This document contains no calculations or measurements, only machine-learned estimates of what each named method would give. Some random noise has been added.

The entry for a hafnium–lithium defect pair (Hf_Si–Li_i) in zinc-blende SiGe (alloy in an ordered configuration) records the ML-DFT-HSE06 binding energy (positive if they attract) (between neutral defects) as 0.4 eV.
Entry for Ru at an interstitial site added to a vacancy whose nearest neighbours include one S in Ge (remark: all defects neutral): ML-DFT-HSE06 stepwise interstitial binding energy = about 3.3 eV.
Method: ML-DFT-HSE06; property: binding energy (positive if they attract) (between neutral defects); structure: the Na_Si-Cu_i complex in diamond cubic Si; value: 2.5 eV.
In the case of interstitial N added to a vacancy with three Mg on neighbouring lattice sites in diamond cubic Si (Fd-3m, cubic), the neutral-interstitial binding energy from ML-DFT-HSE06 is 4.19 eV.
With exchange and correlation described by ML-DFT-HSE06, the pair binding energy for neutral defects (positive = bound) for Ga on Si's site next to Sn on Si's site in zinc-blende SiGe (F-43m, an ordered alloy) is 0.2 eV.
The ML-DFT-HSE06 result for the binding energy Eb for neutral defects (positive if bound) of Nb on Ge's site next to S on Ge's site in diamond-cubic Ge (Fd-3m) is 1.9 eV.
When substitutional sodium on the silicon site next to substitutional phosphorus on the silicon site in zinc-blende Si0.5Ge0.5 (#216, an ordered alloy) is treated with ML-DFT-HSE06, the binding energy of the complex (neutral pair from neutral constituents, energy released on pairing) is about 1.5 eV.
The ML-DFT-HSE06 E_bind (neutral defects, energy cost of separating the pair) for substitutional Pd paired with Ni at an interstitial site (Pd_{Si}–Ni_{i}) in silicon-I is 1.56 eV.
With the ML-DFT-HSE06 functional, the overall binding energy for the vacancy-centred S4V cluster in silicon (remark: all defects neutral) works out to 11.3 eV.
Q: What is the ML-DFT-HSE06 pairing energy (positive if bound) for neutral pair from neutral constituents for the bromine–calcium complex (Br_{Ge}–Ca_{Si}) in zincblende Si₀.₅Ge₀.₅ (alloy with ordered site occupancy)? A: about 3.5 eV.
When the defect in diamond-cubic Ge (Fd-3m) made by adding the S_i defect to a vacancy with three In on neighbouring lattice sites is treated with ML-DFT-HSE06, the interstitial binding energy (relative to the existing neutral cluster and a distant neutral interstitial, positive if bound) is 3.7 eV.
The pair binding energy for neutral pair from neutral constituents (positive = bound) that ML-DFT-HSE06 assigns to In on Si's site next to interstitial Ni in diamond cubic Si (Fd-3m) is 1.4 eV.
